Machine-learning estimates for possibly hypothetical materials (not calculations)

Crystal, Space group, Case, Method, RPBE-calculated hydrogen adsorption energy ΔE_H* [eV]
Ni3Ga3Al, R3m, (10-17) surface, ML-RPBE, -0.23